Provenance: each value below was estimated by a machine-learned model emulating the named method, and none was calculated or measured. Some random noise has been added.

The ML-HSE06 binding energy of the complex (neutral pair from neutral constituents, positive means attraction) for a Bi–S defect pair (Bi_O–S_i) in rutile (TiO2) is 1.2 eV.
For interstitial Co next to interstitial S in tetragonal SrTiO3 (I4/mcm), the binding energy of the complex for neutral defects (energy released on pairing) expected from ML-HSE06 is 2.28 eV.
The short answer is that the ML-HSE06 Eb (isolated defects minus complex) for neutral defects for a Pd–Ru defect pair (Pd_i–Ru_Ti) in anatase TiO2 (I41/amd) is 3.03 eV.
For the neutral binding energy (referenced to the two isolated neutral defects, positive if pairing is favoured) for the V_Mo defect and Ga at a site normally held by Te on neighbouring sites in 1L MoTe2, the ML-HSE06 value is about 1.4 eV.
For the pair binding energy (neutral defects, positive means attraction) for C replacing O next to a Cu interstitial in zircon-type hafnium silicate, the ML-HSE06 value is about 4.6 eV.
ML-HSE06 | Br on O's site next to interstitial B in rhombohedral LaAlO3 (R-3c) | binding energy for neutral pair from neutral constituents (positive means attraction) | -0.2 eV
Entry for the Ca(Ga)–Zr(Ga) pair in gallium nitride (GaN): ML-HSE06 binding energy (positive if they attract) (between neutral defects) = about 3.4 eV.
Note that the ML-HSE06 complex binding energy (sum of the two neutral formation energies minus that of the neutral pair) for a single H atom replacing S adjacent to the Co adatom in 1L WS2 is 2.1 eV.
This section concerns the Bi-Fe pair (Bi$_{O}$–Fe$_{Sn}$) in α-SnO, whose binding energy of the complex for neutral pair from neutral constituents (> 0 is attractive) in ML-HSE06 is about 1.0 eV.
Checked the ML-HSE06 pair binding energy for neutral pair from neutral constituents (positive if bound) for Mn_Si–V_Si in 3C-CSi and got 1.07 eV.
Our ML-HSE06 estimate of the pairing energy (neutral pair from neutral constituents, energy cost of separating the pair) for the S–Te complex (S_C–Te_C) in 4H-silicon carbide is about 0.2 eV.
The predicted pair binding energy (positive = bound) for neutral pair from neutral constituents for a pair made of a substitutional sulfur impurity at the antimony site and a substitutional phosphorus impurity at the antimony site in GaSb, using ML-HSE06, is 0.10 eV.
In the case of the (Crᵢ + Hᵢ) complex in baddeleyite (ZrO₂), the E_b (neutral pair from neutral constituents, positive means attraction) from ML-HSE06 is 0.7 eV.
